Output of a DFT surrogate for known or invented materials (not simulated directly):

With ML-DD-RSH-CAM, we obtain for Ti$_{\mathrm{Y}}$ in triclinic SrY$_{2}$Si$_{3}$O$_{10}$ in P$\bar{1}$, No. 2 (remark: further charges may be stable) a (0/+) defect level above the top of the valence band of 4.41 eV. With ML-r2SCAN+rVV10 with HSE06 band edges, we obtain for In$_{\mathrm{Na}}$ in orthorhombic Na$_{2}$AuSb in Cmcm, No. 63 (remark: further charges may be stable) a (0/+) defect level above the top of the valence band of 0.52 eV. Calculations on O$_{\mathrm{N}}$ in monoclinic BaMn$_{2}$N$_{2}$ in P2$_{1}$/m, No. 11 with ML-hybrid DFT (HSE06) (remark: further charges may be stable) yield a (0/+) defect level above the top of the valence band of 1.34 eV. Calculations on Nb on Zr's site in SrZr4(PO4)6 in R-3 with ML-r2SCAN with HSE06 band edges (remark: further charges may be stable) yield a (0/+) defect level above the top of the valence band of 4.09 eV. With ML-hybrid DFT (HSE06), we obtain for P$_{\mathrm{i}}$ in orthorhombic K$_{2}$LiInP$_{2}$ in Ibam, No. 72 (remark: further charges may be stable) a (0/+) defect level above the top of the valence band of 0.76 eV. Calculations on F$_{\mathrm{O}}$ in rhombohedral BaMg(CO$_{3}$)$_{2}$ (barium magnesium carbonate) in R$\bar{3}$c, No. 167 with ML-r2SCAN with HSE06 band edges (remark: further charges may be stable) yield a (0/+) defect level above the top of the valence band of 3.36 eV. With ML-hybrid DFT (HSE06), we obtain for Zr on Y's site in Y4GeO8 in Pnma (remark: further charges may be stable) a (0/+) defect level above the top of the valence band of 4.41 eV. Calculations on Se on P's site in InSiP3 in Pnma with ML-hybrid DFT (HSE06) (remark: further charges may be stable) yield a (0/+) defect level above the top of the valence band of 0.45 eV.